Provenance: each value below was estimated by a machine-learned model emulating the named method, and none was calculated or measured. Some random noise has been added.

In this work, the binding energy (positive if they attract) (between neutral defects) for a vacancy of Si next to Pd on Si's site in zinc-blende SiGe (F-43m, an ordered alloy) at the ML-estimated HSE06 level is 2.3 eV.
We consider the interface between Os(0001) and B-terminated aluminium diboride-structured NbB₂(0001) containing S at 1/3 monolayer coverage (remark: not checked against measurements), for which the ML-estimated r2SCAN relaxed adhesion energy (work per area to split the interface, minimized over which surface keeps the impurity) is 0.2 J m-2.
We consider interstitial B next to interstitial Na in alpha-quartz GeO2 (P3121), for which the ML-estimated HSE06 binding energy Eb for neutral defects (isolated defects minus complex) is about 1.4 eV.
ML-estimated r2SCAN | C at an interstitial site at the interface that Si(111) forms with VIr (relaxed from COD 2310206) (remark: an idealized interface) | dopant segregation energy (positive if the dopant prefers the semiconductor interior to every interface site) | about -2.31 eV
Method: ML-estimated HSE06; property: binding energy (positive if they attract) (between neutral defects); structure: Te on the O site paired with Zr at an interstitial site (Te_O–Zr_i) in tetragonal germania; value: -0.4 eV.
This section concerns IrSn on Si(001) with the C-on-Si substitution at the interface (remark: an idealized interface), whose minimum segregation energy (interface minus semiconductor interior, at the most favourable site) in ML-estimated r2SCAN is -0.63 eV.
The ML-estimated r2SCAN result for the best-site segregation energy (interface minus semiconductor interior) of an extra vanadium atom between lattice sites in the interfacial region of Mg/Si(110) (remark: an idealized interface) is about -1.0 eV.
Modelling Co on Si's site next to In on Ge's site in zinc-blende SiGe (F-43m, an ordered alloy) with ML-estimated HSE06, one finds that the binding energy (positive if they attract) (between neutral defects) is 0.5 eV.
The interface segregation energy (referenced to the dopant inside the semiconductor, negative if the best interface site attracts it) that ML-estimated r2SCAN assigns to the C_Ge substitutional defect at the boundary between Ge(111) and a film of Al (remark: an idealized interface) is -2.13 eV.
In ML-estimated HSE06, the pairing energy (neutral pair from neutral constituents, > 0 is attractive) associated with the calcium-bismuth pair (Ca$_{\mathrm{Si}}$–Bi$_{\mathrm{Si}}$) in diamond cubic silicon (Fd$\bar{3}$m) is 2.0 eV.
Method: ML-estimated r2SCAN+rVV10; property: work of separation (relaxed separated slabs minus the joined interface, per unit area, with the impurity on its preferred side); structure: RuAl(110) on ζ-Fe2N-structured Mo₂C(111) with C at an areal density of 3.4 nm^-2 trapped beneath the film (remark: this method has passed no lab check, and failed one on pairs that react); value: 3.8 J m-2.
